Approximate values: calculated results with some random noise added.

For the unrelaxed W_sep of crystalline Pd on top of a-HfO2, with 7 O/nm² at the interface (remark: a learned potential made the glass), approximate r2SCAN meta-GGA yields 2.03 J/m2.
Q: What is the approximate r2SCAN meta-GGA unrelaxed W_sep for crystalline MoZrN2 on top of a-Al2O3, with 2 O/nm² at the interface (remark: a learned potential made the glass)? A: about 3.07 J/m2.
What does approximate r2SCAN meta-GGA give for the unrelaxed W_sep of Sr3Ta on amorphous HfO2 (remark: a learned potential made the glass)? 3.27 J/m2.
The approximate r2SCAN+rVV10 data give the unrelaxed work of adhesion for monolayer h-BN on Zr(10-10) as about 0.75 J/m2.
For reference, the approximate r2SCAN+rVV10 unrelaxed work of adhesion for the Tl(10-10)/monolayer SnSe contact is 0.2 J/m2.
In the case of CoPt on top of a-HfSiO4 (remark: a learned potential made the glass), the unrelaxed W_sep from approximate r2SCAN meta-GGA is 1.6 J/m2.
Entry for the PdBi2/monolayer MoTe2 contact: approximate r2SCAN+rVV10 unrelaxed work of adhesion = 0.50 J/m2.
Approximate r2SCAN+rVV10 predicts the unrelaxed work of adhesion for the Nb(100)/monolayer ZrS2 contact (remark: the sheet didn't stay whole) to be about 2.73 J/m2.
With exchange and correlation described by approximate r2SCAN meta-GGA, the unrelaxed W_sep for crystalline Pt3Ti on amorphous ZrO2 with 7 O/nm² between them (remark: a learned potential made the glass) is 4.70 J/m2.
The approximate r2SCAN meta-GGA prediction for the unrelaxed W_sep of largely disordered La3Pt on top of a-ZrO2, with 2 O/nm² at the interface (remark: a learned potential made the glass) is 4.75 J/m2.
What does approximate r2SCAN meta-GGA give for the unrelaxed W_sep of crystalline Zr3TaC4 on top of a-Al2O3, with 4.5 O/nm² at the interface (remark: a learned potential made the glass)? about 2.28 J/m2.
Property: unrelaxed work of adhesion; system: monolayer SnO on Ta(110); approximate r2SCAN+rVV10 value: 1.48 J/m2.
